* CuBi4O7 (C2/m): ML-r2SCAN+rVV10 Young modulus 83 GPa
* Ag7Cd7Al3Se7F18 (P2_1/c): ML-r2SCAN ionic permittivity 7.4
* CoV3 (Pmma): ML-r2SCAN R at λ = 450 nm 60.5 %
* AlIn2DyS6 (C2/c): ML-r2SCAN (remark: 4f levels left out) predicted dE_g/d ln V 0.16 eV